According to ML-r2SCAN+rVV10, InZnS$_6$ in #6 (at a temperature of 300 K) has an anharmonic phonon linewidth as a percentage of phonon frequency (weighted by heat capacity) of 3.4.
According to ML-r2SCAN shifted to the HSE06 gap, ordered Li$_2$Sn$_{0.5}$Si$_{0.5}$O$_3$ in #5 has a birefringence in the long-wavelength limit of 0.04.
According to ML-r2SCAN meta-GGA, Ta$_8$Si in #139 has an abs. cross section per particle volume (small sphere in water, 400–700 nm) of 14 μm²/μm³.
At the ML-r2SCAN meta-GGA level, Ba$_2$Be$_2$B$_2$O$_7$ in #149 shows a V/N of 12 Å³ per atom.